Machine-learning estimates for materials that may not exist (not calculations)

ML-HSE run on Ra3InF9 in Pnma, F vacancy (remark: further charges may be stable) finished: charge-state transition level (+/0) referenced to the VBM = 5.39 eV